# Estimates from a network trained on simulations for real and hypothetical materials (not simulated directly)

We ran ML-r²SCAN with HSE06 band edges on Cu on Fr's site in FrMgSb (P1) (remark: further charges may be stable) and found that its transition level above valence band (0/-1) is 0.92 eV.
When Ibam SiS2(110) on R-3m KLuS2(0001) is calculated with ML-r²SCAN+rVV10 (remark: this method failed a lab check), the work of separation is 0.18 J/m².
When YSc4N5 (R-3m) is calculated with ML-HSE06, the electronic permittivity is 8.5.
We ran ML-r2SCAN on Li₃PO₄ (Pnma, orthorhombic) and found that its static dielectric constant is 5.36.
When β-Al1.5Ga0.5O3/β-AlIn0.5Ga0.5O3 on β-Ga2O3(010) is calculated with an ML model of a dielectric-dependent hybrid + SOC (remark: this method failed a lab check), the electron barrier from the first layer into the second is -1.44 eV.
We ran ML-r²SCAN+rVV10 on monolayer GeSe on NbN(100) and found that its unrelaxed work of separation is 1.57 J/m².
We ran ML-r²SCAN+rVV10 with HSE06 band edges on P-6m2 WN(10-10) on Pnma Sb2Se3(101) (remark: this method failed a lab check) and found that its electron barrier is 0.33 eV.
We ran ML-r2SCAN on NaSm₃Ge₄O₁₃ (P1̄, triclinic) and found that its mean electron effective mass is 0.47 m_e.
We ran ML-r²SCAN+rVV10 on Mg₂Cd₃TeS₄ (I4̄m2, tetragonal) and found that its mean lattice thermal conductivity with one isotope of each element at 300 K by the Boltzmann equation in r2SCAN is 4.1 W/(m K).
We ran ML-PBEsol on the (311) surface of CdAl2O4 (Fd-3m) and found that its ionization energy is 5.42 eV.
When Bi₂Cu₂O₂SeS (P4mm, tetragonal) is calculated with ML-r2SCAN, the hole mass is 1.08 m_e.
When the (21-30) surface of Rh3Sn2Bi (P-62m) is calculated with ML-r2SCAN, the surface energy is 1.30 J/m2.